At the ML-r2SCAN+rVV10 level, Si–C–N–H glass (18 at.% Si, 45 at.% C, 19 at.% N and 18 at.% H, density 2.474 g/cm³) (remark: a learned potential made the glass) shows a formation energy of -0.10 eV/atom. According to ML-HSE06+SOC, the In0.0625Al0.8125Ga0.125As/zinc selenide interface on Ge(110) (remark: this method failed a lab check) has an electron barrier from the first layer into the second of -0.21 eV. According to ML-r2SCAN+rVV10 with HSE06 band edges, monolayer PdS2 on Ti3C2Cl2 (remark: this method failed a lab check) has an electron barrier of 0.64 eV. At the ML-r2SCAN level, Ti3WN6 (I2_13) shows a formation energy of -1.17 eV per atom. According to ML-HSE06, Li vacancy in Li3MgScZrN4 (Cm) (remark: further charges may be stable) has a transition level above valence band (0/-1) of 0.12 eV. According to ML-r2SCAN+D3, Ga0.14Ge0.21Si0.15Se0.5 glass (remark: a learned potential made the glass) has a predicted gap without tail states of 1.65 eV. According to ML-PBEsol, the (11-23) surface of Hf2VGa3 (R-3m) has a surface energy of 1.97 J/m². At the ML-r2SCAN level, BaAgZn2 (Pmmn) shows a shear modulus of 13.5 GPa. According to an ML model of a dielectric-dependent hybrid+SOC, BiScO3/SrSn0.5Ti0.5O3 on SrTiO3(001) (remark: this method failed a lab check) has an electron barrier from the first layer into the second of 0.52 eV. At the ML-r2SCAN level, the (110) surface of RhPdP (F-43m) shows an adsorption energy of F by r2SCAN of -0.38 eV. At the ML-r2SCAN+U level, Sr7PaIr16O48 (P2_1/c) shows a bulk modulus of 102 GPa. At the ML-r2SCAN+rVV10 with HSE06 band edges level, V on Al's site in AgCd2AlTe4 (I-42m) (remark: further charges may be stable) shows a transition level above valence band (+1/0) of 0.20 eV.